Estimates for ideal, clean interfaces

Formula; Theory; Remark; Separation work [J/m^2]
tetragonal Ni2B(101)/tetragonal Ba2OTe(001); surrogate r2SCAN+rVV10; this method failed a lab check: work of separation; 1.04
hexagonal YCu5(11-21)/α-Ta(110); surrogate r2SCAN+rVV10; -; 3.59
cubic YH2(110)/cubic SnF3(100); surrogate r2SCAN+rVV10; this method failed a lab check: work of separation; 2.59
Fm-3m Al(110) on F-43m BeTe(111)A; surrogate r2SCAN+rVV10; this method failed a lab check: work of separation; 0.73
Fm-3m YSe(100) on I4/mmm Ca4Bi2O(001); surrogate r2SCAN+rVV10; this method failed a lab check: work of separation; 0.51
cubic TaC(100)/tetragonal MgH2(101); surrogate r2SCAN+rVV10; this method failed a lab check: work of separation; 1.71
hexagonal Ti3Se4(10-10)/cubic Ca(111); surrogate r2SCAN+rVV10; -; 1.54
cubic ScAl3(111)/orthorhombic CrB(010); surrogate r2SCAN+rVV10; -; 4.03